Estimates, from a fitted model

# ML-estimated room-temperature thermal conductivity [W m⁻¹ K⁻¹]; ML-estimated Vickers hardness [GPa]; ML-estimated average volume per atom [Å³/atom]; ML-estimated heat of formation [eV/atom]; ML-estimated Debye temperature Θ_D [K]
AgAl<sub>1.35</sub>Sn<sub>0.65</sub>S<sub>4</sub> 0.85 2.7 21.9 -0.85 263
In<sub>0.75</sub>Ga<sub>0.25</sub>AgSe<sub>2</sub> 0.65 1.5 26.4 -0.47 176
CoDyOS 3.42 5.2 15.39 -2.16 282
Ga<sub>3</sub>Ge<sub>3</sub>O<sub>16</sub>PZn<sub>3</sub> 3.00 7.6 12.05 -2.12 453
BiCsTe<sub>2</sub> 0.57 0.79 40.3 -0.63 145
ScPdP 5.4 6.0 15.69 -1.29 393
GdKO<sub>2</sub> 4.79 3.5 16.69 -3.00 375
KBiTe2 (Fm-3m) 0.74 0.72 36.3 -0.60 165
CoW<sub>2</sub> 20.2 13 13.99 0.04 376
LiY<sub>0.32</sub>Lu<sub>0.68</sub>F<sub>4</sub> 3.94 2.7 11.70 -4.04 375
Bi<sub>2</sub>SSn<sub>2</sub>Te<sub>4</sub> (R-3m, rhombohedral) 0.470 0.60 31.0 -0.33 162
La<sub>2</sub>S<sub>3</sub>Se<sub>2</sub>Zr 1.41 2.9 23.1 -2.15 276
AlSe 14.3 1.8 24.3 -0.98 243
Ag<sub>8</sub>GeS<sub>5.52</sub>Te<sub>0.48</sub> 0.225 1.0 20.7 -0.21 167
Bi<sub>2</sub>In<sub>2</sub>Yb 8.5 1.2 30.5 -0.43 146
H<sub>2</sub>La<sub>2</sub>MoO<sub>14</sub>Ti<sub>4</sub> 1.52 5.9 11.48 -2.98 452
Sc<sub>0.8</sub>Dy<sub>1.2</sub>Si<sub>2</sub>O<sub>7</sub> (C2/m, monoclinic) 4.68 10 12.32 -3.56 554
Li<sub>3</sub>NaSe<sub>2</sub> (C2/m, monoclinic) 3.29 1.2 19.36 -1.39 341
Zr<sub>0.87</sub>Y<sub>0.13</sub>O<sub>1.926</sub> (Fm-3m, cubic) 2.31 17 11.72 -3.77 547
Cd<sub>10</sub>Ga<sub>5</sub>KSe<sub>14</sub>Te<sub>4</sub> 0.97 1.7 28.3 -0.69 179
Ag<sub>3</sub>I<sub>7</sub>Ni<sub>2</sub> 0.55 0.77 30.3 -0.31 120
CdCu<sub>2</sub>GeO<sub>4</sub> (I-42m, tetragonal) 3.40 4.3 12.79 -1.21 312
K<sub>0.15</sub>InAg<sub>0.05</sub>Cu<sub>0.75</sub>Te<sub>2</sub> 1.38 1.7 30.3 -0.39 174
AlCu<sub>3</sub>Se<sub>3</sub> 1.19 2.4 19.42 -0.55 247